Crystal, Symmetry, Functional, Result
Sr2OsN4, P21/m, ML-DFT (r2SCAN), hole mass 4.1 m_e
AgTaN2, I-42d, ML-DFT (r2SCAN), hole mass 1.34 m_e
Ca6Cu5B2H18O24, P21/c, ML-DFT (r2SCAN), hole mass 15.1 m_e
C16H17NO2, P-1, ML-DFT (r2SCAN), hole mass 10.0 m_e
Si16BC14N, P-42m, "ML-HSE06 with spin-orbit coupling where it matters, averaged at 300 K, over all directions", mean hole mass in HSE06 0.61 mₑ
SrLaTcO4, Cc, ML-r2SCAN+U, hole mass 3.11 m_e
Na2SO3, P-3, ML-DFT (r2SCAN), hole mass 4.9 m_e
CuGaAl2S5, C2, ML-DFT (r2SCAN), hole mass 1.94 m_e
CaVO3F, P2_1/m, ML-DFT (r2SCAN), hole mass 5.0 m_e
Cs2PrF5, Pnma, ML-r2SCAN+rVV10, hole mass 17.5 m_e
Na2Sc2ZrSe6, C2/m, ML-r2SCAN+rVV10, hole mass 0.54 m_e
C10H12AgCl4N2NbO3, Cmme, ML-r2SCAN+rVV10, hole mass 3.7 m_e